# Properties predicted by machine learning for real and hypothetical materials (not simulated directly)

Q: What does ML-r2SCAN give for Y0.66Ta0.18Ga0.16Ox glass (remark: a learned potential made the glass)?
A: The estimated band gap including tail states is 4.01 eV.

Task: estimate the ML-r2SCAN+D3 result for amorphous As23Sb77 (remark: a learned potential made the glass).
Answer: estimated energy gap excluding band tails 1.05 eV

Q: What does ML-r2SCAN give for silicon tantalum strontium oxynitride glass (Si0.81Ta0.11Sr0.08O1.247N0.485) (remark: a learned potential made the glass)?
A: The estimated band gap including tail states is 2.69 eV.

Q: What does ML-r2SCAN give for amorphous Mg60Si40 oxynitride with 39% N (remark: a learned potential made the glass)?
A: The estimated band gap including tail states is 2.96 eV.

Task: estimate the ML-HSE06 result for amorphous Sb48La38Y14 oxide (remark: a learned potential made the glass).
Answer: estimated band gap including tail states 4.30 eV

Task: estimate the ML-r2SCAN result for Si0.69Sc0.31Ox glass (remark: a learned potential made the glass).
Answer: estimated band gap including tail states 4.33 eV

Q: What does ML-HSE06 give for Mg0.51Si0.29Al0.12Ta0.08Ox glass (remark: a learned potential made the glass)?
A: The estimated band gap including tail states is 5.28 eV.

Q: What does ML-r2SCAN+D3 give for S0.39Se0.26Ge0.24As0.11 glass (remark: a learned potential made the glass)?
A: The estimated energy gap excluding band tails is 2.04 eV.

Q: What does ML-r2SCAN give for amorphous Si93Ta7 oxynitride with 18% N (remark: a learned potential made the glass)?
A: The estimated band gap including tail states is 2.92 eV.

Task: estimate the ML-r2SCAN+D3 result for Te0.44As0.18Ge0.18Ga0.11Se0.09 glass (remark: a learned potential made the glass).
Answer: estimated energy gap excluding band tails 1.12 eV

Task: estimate the ML-r2SCAN result for AlScOx glass (Al:Sc = 68:32) (remark: a learned potential made the glass).
Answer: estimated band gap including tail states 4.16 eV

Task: estimate the ML-HSE06 result for Te0.6As0.34Si0.06 glass (remark: a learned potential made the glass).
Answer: estimated energy gap excluding band tails 1.39 eV

Task: estimate the ML-r2SCAN+D3 result for amorphous Ge17Si17Se24Te42 (remark: a learned potential made the glass).
Answer: estimated energy gap excluding band tails 1.29 eV

Q: What does ML-r2SCAN give for Y0.4Sr0.23Si0.23La0.14Ox glass (remark: a learned potential made the glass)?
A: The estimated band gap including tail states is 4.11 eV.

Task: estimate the ML-HSE06 result for Si0.52La0.48Ox glass (remark: a learned potential made the glass).
Answer: estimated band gap including tail states 5.73 eV

Q: What does ML-r2SCAN+D3 give for Te0.68Ga0.21Ge0.06Si0.05 glass (remark: a learned potential made the glass)?
A: The estimated energy gap excluding band tails is 1.06 eV.

Task: estimate the ML-HSE06 result for amorphous Ge21Ga22S57 (remark: a learned potential made the glass).
Answer: estimated energy gap excluding band tails 2.67 eV

Task: estimate the ML-HSE06 result for Se0.47Te0.3As0.17Sb0.06 glass (remark: a learned potential made the glass).
Answer: estimated energy gap excluding band tails 1.58 eV

Task: estimate the ML-r2SCAN+D3 result for As0.34Ge0.31Se0.28Ga0.07 glass (remark: a learned potential made the glass).
Answer: estimated energy gap excluding band tails 1.36 eV

Task: estimate the ML-HSE06 result for S0.41Ge0.31Te0.28 glass (remark: a learned potential made the glass).
Answer: estimated energy gap excluding band tails 1.90 eV

Task: estimate the ML-HSE06 result for Si0.83Mg0.17Ox glass (remark: a learned potential made the glass).
Answer: estimated band gap including tail states 5.73 eV

Q: What does ML-r2SCAN+D3 give for S0.37Se0.34Ga0.18Si0.11 glass (remark: a learned potential made the glass)?
A: The estimated energy gap excluding band tails is 1.84 eV.

Q: What does ML-HSE06 give for Se0.48Sb0.31Ga0.21 glass (remark: a learned potential made the glass)?
A: The estimated energy gap excluding band tails is 1.76 eV.

Task: estimate the ML-r2SCAN result for amorphous Si53La47 oxynitride with 33% N (remark: a learned potential made the glass).
Answer: estimated band gap including tail states 3.20 eV

Task: estimate the ML-r2SCAN+D3 result for amorphous Si18Ga11Se66S5 (remark: a learned potential made the glass).
Answer: estimated energy gap excluding band tails 1.80 eV

Q: What does ML-HSE06 give for Si0.78La0.16Ti0.06Ox glass (remark: a learned potential made the glass)?
A: The estimated band gap including tail states is 5.19 eV.

Q: What does ML-HSE06 give for lanthanum aluminum strontium titanium oxynitride glass (La0.48Al0.36Sr0.12Ti0.04O0.872N0.392) (remark: a learned potential made the glass)?
A: The estimated band gap including tail states is 3.43 eV.

Q: What does ML-HSE06 give for amorphous Al48Si24Y21Ti7 oxide (remark: a learned potential made the glass)?
A: The estimated band gap including tail states is 4.78 eV.

Q: What does ML-r2SCAN give for silicon tantalum yttrium oxynitride glass (Si0.41Ta0.31Y0.28O1.392N0.416) (remark: a learned potential made the glass)?
A: The estimated band gap including tail states is 3.03 eV.

Task: estimate the ML-r2SCAN result for amorphous Y53Al32Si15 oxide (remark: a learned potential made the glass).
Answer: estimated band gap including tail states 4.35 eV

Q: What does ML-HSE06 give for amorphous Ta42Si40Al18 oxide (remark: a learned potential made the glass)?
A: The estimated band gap including tail states is 4.89 eV.

Q: What does ML-HSE06 give for La0.59Si0.41Ox glass (remark: a learned potential made the glass)?
A: The estimated band gap including tail states is 5.55 eV.